Compound & Space group & Case & Method & Remark & Result \\
\hline
BaBi2S4 & Pnma & (001) surface & ML-r2SCAN+rVV10 & - & E$_{vac}$ − E$_{VBM}$ 5.60 eV \\
Cs2NiP2 & Cmcm & (112) surface & ML-r²SCAN & - & specific surface energy 0.26 J m-2 \\
monolayer HfSe2 on In(001) & - & - & ML-r2SCAN+rVV10 with HSE06 band edges & this method failed a lab check & n-type barrier height 0.21 eV \\
SrAl$_9$ZrO$_{15}$(BO$_3$) & R-3 & - & ML-r²SCAN & - & electron band mass 2.9 m0 \\